Surrogate-model predictions

| formula | theory | remark | work of separation [J/m2] |
|---|---|---|---|
| zirconium disilicide (010) on titanium aluminide (110) | surrogate r2SCAN+rVV10 | - | 3.7 |
| tantalum monoboride (010) on PZT 50/50 (100) [perovskite (110)] | surrogate r2SCAN+rVV10 | this method failed a lab check: work of separation | 3.1 |
| zinc tin arsenide (110) on cadmium telluride (110) | surrogate r2SCAN+rVV10 | - | 0.4 |
| rhodium(110) on copper aluminum disulfide (101) | surrogate r2SCAN+rVV10 | this method failed a lab check: work of separation | 2.3 |
| P-3m1 Ag2F(01-11) on Pmn21 Cu3PSe4(010) | surrogate r2SCAN+rVV10 | this method failed a lab check: work of separation | 0.8 |
| LaRh2(111) on aluminum(111) | surrogate r2SCAN+rVV10 | - | 3.7 |
| titanium carbide (100) on cesium dichloroiodide (11-20) | surrogate r2SCAN+rVV10 | this method failed a lab check: work of separation | 0.2 |
| titanium(10-10) on BaNbO3(100) | surrogate r2SCAN+rVV10 | - | 3.1 |
| yttrium dihydride (111) on YAg(111) | surrogate r2SCAN+rVV10 | - | 1.5 |
| titanium(0001) on Ir2Si(001) | surrogate r2SCAN+rVV10 | - | 5.7 |
| Fm-3m ScN(100) on F-43m ZnS(110) | surrogate r2SCAN+rVV10 | - | 0.5 |
| LaCu2(0001) on potassium telluride (111) | surrogate r2SCAN+rVV10 | this method failed a lab check: work of separation | 0.5 |
| P63/mmc MnSb(10-10) on P-4m2 AlInP2(001) [zincblende (100)] | surrogate r2SCAN+rVV10 | this method failed a lab check: work of separation | 1.1 |
| copper(001)/ruthenium monosilicide (110) interface | surrogate r2SCAN+rVV10 | this method has passed no lab check, and failed one on pairs that react | 3.2 |
| tantalum(110)/magnesium fluoride (100) interface | surrogate r2SCAN+rVV10 | this method failed a lab check: a work of adhesion's change between two substrates | 0.7 |
| Pbam Ru5Si3(010) on Fm-3m LuS(100) | surrogate r2SCAN+rVV10 | - | 2.4 |
| P63/mmc Ru(0001) on Pmmn RuB2(100) | surrogate r2SCAN+rVV10 | - | 4.5 |
| aluminum arsenide (110) on copper gallium diselenide (103) | surrogate r2SCAN+rVV10 | - | 0.9 |
| YNi2(100) on strontium selenide (100) | surrogate r2SCAN+rVV10 | this method failed a lab check: work of separation | 1 |
| P21/c TaON(100) on Pnma Sr3SiO(010) | surrogate r2SCAN+rVV10 | - | 2 |
| Pm-3m Ti3InN(100) on P-3m1 Hf2N2S(0001) | surrogate r2SCAN+rVV10 | this method failed a lab check: work of separation | 3 |
| MnIr(110) on yttrium dihydride (110) | surrogate r2SCAN+rVV10 | - | 2.6 |
| nickel nitride (0001) on Na2HgO2(001) | surrogate r2SCAN+rVV10 | this method failed a lab check: work of separation | 0.7 |
| P213 RhSi(100) on Fm-3m TaC(100) | surrogate r2SCAN+rVV10 | - | 2.8 |